All results below come from a machine-learned surrogate that estimates what the named method would give; none is a calculation or measurement. Some random noise has been added.

The impurity-modified work of separation obtained with ML-predicted r2SCAN for Ir(001) deposited over 9.6e14 P atoms per square centimetre on rock salt-type NaF(001) (remark: not checked against measurements) is 0.2 J/m².
[ML-predicted r2SCAN] The work of adhesion (energy per area to part the interface into relaxed surfaces, leaving the impurity where the energy is lower) for Pt(001) bonded to paratellurite-type TeO2(101) with 6.2 atoms/nm² of Al in between (remark: not checked against measurements) is 2.29 J/m2.
In the case of the interface between Ba(110) and tungsten carbide-type MoC(10-10) containing an amount of B equivalent to 2.00 ML (remark: this method has passed no lab check, and failed one on pairs that react), the work of adhesion (energy per area to part the interface into relaxed surfaces, leaving the impurity where the energy is lower) from ML-predicted r2SCAN+rVV10 is about 2.5 J/m².
With exchange and correlation described by ML-predicted r2SCAN, the relaxed work of separation (impurity left on the energetically preferred surface) for a film of Al(111) on MgF2(110) (rutile structure) with 3.8e14 atoms/cm² of O at the interface (remark: not checked against measurements) is 0.5 J/m2.
The ML-predicted r2SCAN prediction for the work of separation of the Rh(111)-on-β-NaFeO2-type LiGaO2(010) interface carrying an amount of F equivalent to 0.15 ML (remark: not checked against measurements) is about 1.1 J/m2.
In ML-predicted r2SCAN+rVV10, the relaxed work of adhesion associated with the NiAl(110)/N-ended TaN(11-21) (ε-TaN structure) interface after the addition of 8.6 atoms of Al per square nanometre (remark: this method has passed no lab check, and failed one on pairs that react) is about 2.72 J/m².
For the interfacial work of separation for a film of Ce(001) on Ta2C(01-12) (anti-CdI2 structure) with a sheet density of 2.7e14 H atoms per cm² at the interface (remark: not checked against measurements), the ML-predicted r2SCAN value is about 3.1 J/m2.
When a layer of Tl(0001) on a substrate of MoSi2(001) (molybdenum disilicide structure) with H at a dose of 1.3e15 cm^-2 sandwiched between them (remark: not checked against measurements) is treated with ML-predicted r2SCAN, the work of separation (relaxed separated slabs minus the joined interface, per unit area, with the impurity on its preferred side) is about 0.15 J/m².
In the case of a layer of Mo(110) on a substrate of HfO2(111) (baddeleyite structure) with 8.2 atoms/nm² of F sandwiched between them (remark: this method failed a lab check: a work of adhesion's change between two substrates), the relaxed film-substrate work of separation from ML-predicted r2SCAN+rVV10 is about 1.81 J/m2.
The ML-predicted r2SCAN+rVV10 data give the film-substrate work of separation (including relaxation, with the impurity remaining on the surface where it is more stable) for the NiAl(110)/MgF2(100) (rutile structure) stack with S impurities at 8.6e14 cm⁻² between the layers (remark: this method failed a lab check: a work of adhesion's change between two substrates) as 0.4 J/m2.
Next is the W(110)/HfN(110) (rock salt structure) interface after the addition of 2.3 C atoms per square nanometre (remark: not checked against measurements), where ML-predicted r2SCAN puts the film-substrate work of separation (including relaxation, with the impurity remaining on the surface where it is more stable) at 3.68 J/m².
